Na3CuMg8In4S16 (Cm, monoclinic)
functional: ML-DFT (r2SCAN)
incompressibility: 48 GPa

LaNbO4 (P21/c, monoclinic), La/Nb site exchange, charge: 0
functional: ML-DFT (r2SCAN)
formation energy of a close antisite pair: 2.8 eV

TlI2 (Pnna, orthorhombic)
functional: ML-r2SCAN+rVV10
average electron effective mass: 0.8 m₀

Ba2FeGeAs (P21/m, monoclinic)
functional: ML-DFT (r2SCAN)
formation energy: -0.7 eV per atom

In4Te3 (Pnnm, orthorhombic)
functional: ML-r2SCAN and r2SCAN+rVV10
low-frequency dielectric constant: 31

C7H14Br2O4 (P-1, triclinic), hydrogen vacancy
functional: ML-r2SCAN+rVV10 with HSE06 band edges
remark: further charges may be stable
acceptor level (0/-) above Ev: 2.9 eV

BaCF (C2/m), (010) surface
functional: ML-r2SCAN+D4
surface energy: 0.5 J/m2

film of Ta (110) on NaF (110) (rock salt type)
functional: ML-r2SCAN+rVV10
remark: this method failed a lab check
separation work: 0.9 J/m2

Mg2BaZn2Se5 (I-4m2, tetragonal)
functional: ML-DFT (r2SCAN)
direction-averaged phonon thermal conductivity of the isotopically pure crystal at 300 K from the Boltzmann transport equation with r2SCAN: 2.6 W m⁻¹ K⁻¹

LaLuTi2O7 (P21, monoclinic), (201) slab
functional: ML-r2SCAN+U
surface energy: 1.2 J/m2

GeTiO2 (R-3m, rhombohedral), (10-11) slab
functional: ML-DFT (r2SCAN)
work function Φ: 4.5 eV

Lu3NbC4 (Pm-3m, cubic), (221) slab
functional: ML-RPBE
H adsorption energy (RPBE): -1.1 eV

a-Hf0.74Al0.22Sc0.04O1.36N0.34
functional: ML-r2SCAN+rVV10
remark: a learned potential made the glass
energy of formation from the elements: -3.2 eV per atom

BaPtAs2O5 (Pnma), Pt vacancy
functional: ML-r2SCAN with HSE06 band edges
remark: further charges may be stable
donor level (+/0) above Ev: 0.8 eV

KSbP2S6 (P21, monoclinic), nitrogen replacing sulfur
functional: ML-r2SCAN with HSE06 band edges
remark: further charges may be stable
acceptor level (0/-) above Ev: 0.8 eV

Cu6NbVS8 (P-42m, tetragonal), nitrogen replacing sulfur
functional: ML-hybrid DFT (HSE06)
remark: further charges may be stable
acceptor level (0/-) above Ev: 0.6 eV